| compound | symmetry | system | method | site-exchange energy for two neighboring atoms [eV] |
|---|---|---|---|---|
| Mg2Ge3 | Pnma | Ge and Mg on each other's sites, charge: 0 | ML-DFT-r2SCAN | 1.28 |